Estimates for ideal, clean interfaces

| Formula | Theory | Remark | Work of separation [J/m²] |
|---|---|---|---|
| cubic ZrMo2(110) deposited on hexagonal Nb5N6(10-10) | ML-predicted r2SCAN+rVV10 | - | 4.16 |
| Pm-3m TiTc(110) on P42/ncm AuBr(001) | ML-predicted r2SCAN+rVV10 | this method failed a lab check: work of separation | 2 |
| body-centered tetragonal In(101) deposited on hexagonal Cd(10-10) | ML-predicted r2SCAN+rVV10 | - | 0.99 |
| cubic YP(100) deposited on chalcopyrite MgGeP2(110) | ML-predicted r2SCAN+rVV10 | this method failed a lab check: work of separation | 0.94 |
| Rh(111)/diamond-structured C(001) interface | ML-predicted r2SCAN+rVV10 | this method failed its lab check | 3.93 |
| cubic PtAl(111) deposited on fcc Cu(111) | ML-predicted r2SCAN+rVV10 | - | 3.21 |
| pyrite CoS2(100) deposited on orthorhombic YGe3(010) | ML-predicted r2SCAN+rVV10 | - | 2.75 |
| hexagonal NbN(10-10) deposited on perovskite Ti3AlC(100) | ML-predicted r2SCAN+rVV10 | - | 4.38 |
| hexagonal Sr(0001) deposited on tetragonal Ba2PbO4(001) | ML-predicted r2SCAN+rVV10 | this method failed a lab check: work of separation | 1.96 |
| Pm-3m VRh3(100) on Pnnm NiSb2(010) | ML-predicted r2SCAN+rVV10 | - | 3.19 |
| orthorhombic Cr3C2(001) deposited on orthorhombic AgCuS(010) | ML-predicted r2SCAN+rVV10 | this method failed a lab check: work of separation | 2.65 |
| rhombohedral GeTe(11-20) deposited on cubic Rb2Te(110) | ML-predicted r2SCAN+rVV10 | - | 0.48 |
| body-centered tetragonal In(101) deposited on cubic VH2(111) | ML-predicted r2SCAN+rVV10 | - | 1.23 |
| bcc W(100) deposited on D03 LaMg3(111) | ML-predicted r2SCAN+rVV10 | - | 3.27 |
| cubic Mg2Ge(110) deposited on cubic AlP(110) | ML-predicted r2SCAN+rVV10 | - | 1.05 |
| I4/mmm In(101) on I41/amd Mo2N(100) | ML-predicted r2SCAN+rVV10 | - | 2.16 |
| cubic Ge(110) deposited on cubic GaP(100) | ML-predicted r2SCAN+rVV10 | - | 1.58 |
| Ima2 Ca2Ga2O5(010) on Pnma YAlO3(001) | ML-predicted r2SCAN+rVV10 | - | 2.88 |
| P-3m1 HfTe2(0001) on P6/mmm SrPd5(0001) | ML-predicted r2SCAN+rVV10 | - | 1.44 |
| P42/mnm Ti2N(110) on Pnma Ca3AsN(110) | ML-predicted r2SCAN+rVV10 | this method failed a lab check: work of separation | 2.11 |
| orthorhombic ZrGe2(021) deposited on cubic Cu3TaS4(110) | ML-predicted r2SCAN+rVV10 | this method failed a lab check: work of separation | 0.85 |
| cubic LaPt2(111) deposited on trigonal SrSb2O6(11-20) | ML-predicted r2SCAN+rVV10 | this method failed a lab check: work of separation | 3.45 |
| hcp Os(0001) deposited on monoclinic Pt3Si(11-1) | ML-predicted r2SCAN+rVV10 | - | 4.77 |
| C2/c Li3TaO4(001) on P63/mmc InGaO3(11-20) | ML-predicted r2SCAN+rVV10 | - | 1.48 |